| crystal | functional | remark | unrelaxed Wad [J/m^2] |
|---|---|---|---|
| Al3Sr/a-Al2O3 interface | ML-r²SCAN | a learned potential made the glass | 1.55 |